| crystal | space group | system | method | remark | result |
|---|---|---|---|---|---|
| monoclinic Li2NiO2 | P21/c, monoclinic | - | ML-DFT-r2SCAN | - | electron band mass 5.4 m₀ |
| tetragonal Mg3Ti20Al16In | P4/mmm, tetragonal | - | ML-DFT-r2SCAN | - | formation energy per atom -0.35 eV atom⁻¹ |
| interface of SiGe (Ge content 62.5%) with AlGaAs (Al content 87.5%) grown on Si(001) | - | - | ML-HSE06+SOC | this method failed a lab check | valence-band offset (Si0.375Ge0.625 minus Al0.875Ga0.125As) 0.73 eV |
| tetragonal MnNiAs | P4/nmm, tetragonal | - | ML-DFT-r2SCAN | - | unscreened plasma frequency 3.03 eV |
| TaMn2Pd5 | I4/mmm | - | ML-DFT-r2SCAN | - | unscreened plasma frequency 2.82 eV |
| orthorhombic HgWO4 | Pmn21, orthorhombic | - | ML-DFT-HSE06 | - | ε∞ 4.89 |
| tetragonal Zr5Pt4Si6 | I-42d, tetragonal | - | ML-DFT-r2SCAN | - | predicted bandgap energy 0.21 eV |
| cubic MgS | F-43m, cubic | (100) face | ML-r2SCAN+rVV10 | - | valence band maximum below the vacuum level 6.11 eV |
| In3AlCl6 | Cmc21 | (021) surface | ML-r2SCAN+rVV10 | - | valence band maximum below the vacuum level 5.93 eV |
| monoclinic W3(As2O7)2 | C2/m, monoclinic | neutral tungsten-site vacancy, W-rich | ML-r2SCAN+U | - | defect formation energy 4.76 eV |
| tetragonal PrOI | P4/nmm, tetragonal | (201) face | ML-r2SCAN+rVV10 | 4f levels left out | valence band maximum below the vacuum level 5.76 eV |
| Mo on O-terminated diamond(111) | - | - | ML-r2SCAN with HSE06 band edges | this method failed a lab check | electron Schottky barrier 3.30 eV |
| glassy Ba0.61Ga0.36In0.03O1.195 | - | - | ML-r2SCAN+rVV10 | a learned potential made the glass | density (d) 5.44 g cm⁻³ |
| orthorhombic Hf3Nb8In2CO2 | Imm2, orthorhombic | - | ML-DFT-r2SCAN | - | shear modulus 67 GPa |
| F-43m GaP(111)B on I-4 Cu2ZnGeTe4(001) | - | - | ML-r2SCAN+rVV10 with HSE06 band edges | - | valence-band offset (GaP minus Cu2ZnGeTe4) -0.41 eV |
| orthorhombic Ca2FeCr2AuO8 | Pmn21, orthorhombic | - | ML-DFT-r2SCAN | - | B0 162 GPa |
| Ag2GaAlO4 | Pbcn | - | ML-DFT-r2SCAN | - | predicted bandgap energy 1.47 eV |
| monoclinic BaAl2P2 | P21/c, monoclinic | phosphorus on the barium site | ML-DFT-HSE06 | further charges may be stable | acceptor level (0/-) above Ev 0.72 eV |
| monoclinic Mn2Fe4PdPt3O14 | P21/c, monoclinic | - | ML-r2SCAN+U | - | electron band mass 5.4 m₀ |
| monoclinic Fe2P2SeS | P21/m, monoclinic | - | ML-DFT-r2SCAN | - | mh 1.68 m₀ |
| trigonal ScGeSe3 | P-31m, trigonal | germanium-site vacancy, in the growth that favours it most | ML-r2SCAN+rVV10 with HSE06 band edges | further charges may be stable | formation energy with the Fermi level at midgap 1.92 eV |
| orthorhombic Sr4BiNTe | Cmcm, orthorhombic | neutral nitrogen-site vacancy, N-rich | ML-DFT-r2SCAN | - | defect formation energy 2.50 eV |
| hexagonal Pr6GdNb2Bi3Br16O12 | P63mc, hexagonal | - | ML-r2SCAN+rVV10 | 4f levels left out | predicted bandgap energy 2.61 eV |
| tetragonal Pd5SnP | P4/mmm, tetragonal | - | ML-DFT-r2SCAN | - | electrical resistivity at 300 K 20.4 μΩ·cm |